Rough figures, taken from calculations and perturbed at random.

Note on B on N's site next to Be on B's site in h-BN (P63/mmc) (remark: B_N–Be_B(+3) may not be converged; B_N(+1) may not be converged): binding energy ((B_N-Be_B)^{3+} from B_N^{1+} + Be_B^{0} + 2 h⁺, positive if bound) with approximate HSE is 5.91 eV.
Checked the approximate r²SCAN binding energy ((P_Si-F_i)^{2-} from P_Si^{1-} + F_i^{1-}, positive if bound) for a pair made of a F interstitial defect and a P dopant on a Si site (F_i–P_Si) in alpha-quartz SiO2 (P3_221) (remark: the host may rearrange around P_Si–F_i(-2); F_i can rearrange into a lower defect) and got 0.32 eV.
Our approximate PBE0 estimate of the binding energy ((N_O-V_Zn)^{3+} from N_O^{3+} + V_Zn^{0}, positive if bound) for a pair made of a missing Zn atom and a N dopant on an O site (V_Zn–N_O) in ZnO (remark: N_O–v_Zn(+3) can rearrange into a lower defect; N_O–v_Zn can rearrange into a lower defect; the host may rearrange around N_O(+3)) is 5.3 eV.
Question: For a pair made of Si on the C site and a Mg dopant on a Si site (Si_C–Mg_Si) in 4H-SiC (P6_3mc), what is the binding energy (E_F at the CBM, positive if bound) in approximate HSE? Answer: -0.83 eV.
For the binding energy ((B_C-B_C)^{0} from B_C^{0} + B_C^{0}, positive if bound) of a pair made of a B dopant on a C site and a B dopant on a C site (B_C–B_C) in 4H-SiC (P6_3mc), approximate HSE yields 0.71 eV.
System: C on N's site next to O on N's site in h-BN (P63/mmc); functional: approximate r²SCAN; binding energy ((C_N-O_N)^{1+} from C_N^{0} + O_N^{1+}, positive if bound): 0.0 eV.
Here the binding energy ((Al_Zr-Ga_Zr)^{2-} from Al_Zr^{1-} + Ga_Zr^{1-}, positive if bound) for a pair made of a Ga dopant on a Zr site and an Al dopant on a Zr site (Ga_Zr–Al_Zr) in monoclinic ZrO2 (P2_1/c) is given by approximate PBE0 as about 0.2 eV.
The approximate HSE prediction for the binding energy ((B_Si-Na_i)^{0} from B_Si^{1-} + Na_i^{1+}, positive if bound) of B on Si's site next to interstitial Na in diamond cubic Si (Fd-3m) is 0.38 eV.
The approximate r²SCAN data give the binding energy ((Ga_Zr-Ti_Zr)^{3-} from Ga_Zr^{1-} + Ti_Zr^{2-}, positive if bound) for Ga on Zr's site next to Ti on Zr's site in monoclinic ZrO2 (P21/c) as -0.54 eV.
Based on approximate r²SCAN, the binding energy ((Si_Hf-Zr_Hf)^{1-} from Si_Hf^{1-} + Zr_Hf^{0}, positive if bound) for a pair made of a Zr dopant on a Hf site and a Si dopant on a Hf site (Zr_Hf–Si_Hf) in ferroelectric orthorhombic HfO2 is estimated at 0.27 eV.
For a pair made of a C dopant on an O site and an Al dopant on an In site (C_O–Al_In) in bixbyite In2O3 (Ia-3) (remark: the host may rearrange around C_O(+4)), the binding energy ((Al_In-C_O)^{4+} from Al_In^{0} + C_O^{4+}, positive if bound) expected from approximate r²SCAN is about 0.9 eV.
The value we adopt for the approximate HSE binding energy (E_F at midgap, positive if bound) of a pair made of a Zn dopant on a Ga site and a Ca dopant on a Ga site (Zn_Ga–Ca_Ga) in monoclinic Ga2O3 is about -0.5 eV.
Question: For a pair made of a native N interstitial and a P dopant on a N site (N_i–P_N) in GaN, what is the binding energy (E_F at the CBM, positive if bound) in approximate HSE? Answer: 0.26 eV.
